Surrogate-model predictions

{"compound": "monoclinic ZrO2", "system": "B on Zr's site next to Nb on Zr's site", "method": "ML-predicted HSE06", "equilibrium binding energy at mid-gap [eV]": 0.49}
{"compound": "β-Si3N4", "system": "Na interstitial beside a vacant N site", "method": "ML-estimated HSE06", "binding energy of the complex formed via v_N(-1) + Na_i(-1) → v_N–Na_i(-2) [eV]": 2.93}